Surrogate-model predictions

Within ML-estimated HSE, Ca on In's site next to Hf on In's site in bixbyite In2O3 (space group Ia-3) (remark: shallow levels aren't counted) is found to have a (+/0) defect level above the top of the valence band of 0.32 eV.